These calculated values have been blurred a little, so none is exact.

The approximate r2SCAN result for the conduction band offset (Si0.5Ge0.5 relative to Ge) of the heterojunction formed by Si0.5Ge0.5 on (001)-oriented Ge (remark: the alloy is an ordered stand-in) is -0.12 eV.
Approximate r2SCAN conduction band offset (Si0.75Ge0.25 relative to Si) for the heterojunction formed by Si0.75Ge0.25 on (001)-oriented Si (remark: the alloy is an ordered stand-in): about 0.01 eV.
System: the Al0.25Ga0.75As/GaAs(001) heterojunction; functional: approximate r2SCAN; conduction band offset (Al0.25Ga0.75As relative to GaAs): 0.27 eV.
Question: For the junction formed by a layer of Ge on (001)-oriented Si, what is the conduction band offset (Ge relative to Si) in approximate r2SCAN? Answer: 0.4 eV.
The approximate HSE06 data give the conduction band offset (In0.5Al0.5P relative to In0.5Ga0.5P) for the interface of In0.5Al0.5P on In0.5Ga0.5P(001) as about 0.33 eV.
Estimated conduction band offset (Ge relative to Si) for the interface of Ge on Si(111) (approximate r2SCAN): 0.28 eV.
Approximate r2SCAN conduction band offset (Si0.5Ge0.5 relative to Ge) for the heterojunction formed by Si0.5Ge0.5 on (001)-oriented Ge (remark: the alloy is an ordered stand-in): about -0.32 eV.
For the interface of Si0.5Ge0.5 on Si(111) (remark: the alloy is an ordered stand-in), we find the approximate r2SCAN conduction band offset (Si0.5Ge0.5 relative to Si) to be about 0.1 eV.
